Machine-learning estimates, not calculations

surrogate HSE06 predicts that Ag on interstitial sites with charge +2 in AlN [P63mc] (wurtzite) has an energy barrier for diffusion (excluding formation) of 1.01 eV. ML-HSE06 predicts that B in place of one C atom paired with Mn in place of one C atom in 4H-SiC has a binding energy in the neutral charge state of 1.83 eV.